Estimates for ideal, clean interfaces

At the ML-predicted r2SCAN+rVV10 level, ScSe(100) deposited on NdSF(001) (remark: this method failed a lab check: work of separation) shows a separation work of 1.49 J/m².
According to ML-predicted r2SCAN+rVV10, CsAu(100) deposited on ZnGa2Te4(100) has a separation work of 1 J/m².
At the ML-predicted r2SCAN+rVV10 level, Fm-3m ThP(100) on P-3m1 CaMg2As2(10-11) (remark: this method failed a lab check: work of separation) shows a separation work of 1.2 J/m².
According to ML-predicted r2SCAN+rVV10, LaVO4(001) deposited on SiO2(001) (P4_12_12) has a separation work of 2.03 J/m².
According to ML-predicted r2SCAN+rVV10, Hf5Al3N(10-11) deposited on Ta(110) has a separation work of 3.71 J/m².
At the ML-predicted r2SCAN+rVV10 level, Pm-3n Nb3Ge(100) on Fm-3m PbTe(100) (remark: this method failed a lab check: work of separation) shows a separation work of 1.84 J/m².
According to ML-predicted r2SCAN+rVV10, NdMg2(111) deposited on Na2S(111) (remark: this method failed a lab check: work of separation) has a separation work of 0.56 J/m².
According to ML-predicted r2SCAN+rVV10, Fm-3m Co2MnSi(111) on Pnma BaI2(001) (remark: this method failed a lab check: work of separation) has a separation work of 0.86 J/m².
According to ML-predicted r2SCAN+rVV10, Pd2Ge(11-21) deposited on Pd4S(110) has a separation work of 3.09 J/m².
According to ML-predicted r2SCAN+rVV10, V5Si3(110) deposited on CrO2(100) has a separation work of 3.63 J/m².
At the ML-predicted r2SCAN+rVV10 level, P-6m2 LiPd(10-10) on I4/mmm Ba2ZnN2(101) (remark: this method failed a lab check: work of separation) shows a separation work of 1.02 J/m².
According to ML-predicted r2SCAN+rVV10, PrPt2(111) deposited on TaS2(0001) has a separation work of 2.3 J/m².
According to ML-predicted r2SCAN+rVV10, YbHg(110) deposited on K2PdCl4(001) (remark: this method failed a lab check: work of separation) has a separation work of 1.68 J/m².
At the ML-predicted r2SCAN+rVV10 level, TaNi3(001) deposited on hexagonal CdSe(10-10) (remark: this method failed a lab check: work of separation) shows a separation work of 1.79 J/m².
At the ML-predicted r2SCAN+rVV10 level, TaP(103) deposited on MoSe2(0001) (remark: this method failed a lab check: work of separation) shows a separation work of 0.35 J/m².
At the ML-predicted r2SCAN+rVV10 level, P4/mmm CoPt(101) on P63mc BeO(11-20) (remark: this method failed a lab check: work of separation) shows a separation work of 0.7 J/m².
According to ML-predicted r2SCAN+rVV10, W2B(001) deposited on OsSb2(010) (remark: this method failed a lab check: work of separation) has a separation work of 3.45 J/m².
According to ML-predicted r2SCAN+rVV10, PtIn2(111) deposited on RbDyS2(10-11) (remark: this method failed a lab check: work of separation) has a separation work of 0.67 J/m².
At the ML-predicted r2SCAN+rVV10 level, MnGa(001) deposited on ZrTe(10-10) shows a separation work of 1.84 J/m².
At the ML-predicted r2SCAN+rVV10 level, NbB2(11-20) deposited on LaZn5(10-10) shows a separation work of 3.19 J/m².
At the ML-predicted r2SCAN+rVV10 level, TbZn(100) deposited on Ni3Si(111) shows a separation work of 3.56 J/m².
According to ML-predicted r2SCAN+rVV10, Bi(0001) on CaO(001) (rock salt structure) (remark: this method failed a lab check: a work of adhesion's change between two substrates) has an ideal work of separation (W_sep) of 0.4 J/m².
According to ML-predicted r2SCAN+rVV10, Au(100) deposited on AgGaTe2(110) (remark: this method failed a lab check: work of separation) has a separation work of 1.26 J/m².
According to ML-predicted r2SCAN+rVV10, TbMg(100) deposited on K2O(110) (remark: this method failed a lab check: work of separation) has a separation work of 1.42 J/m².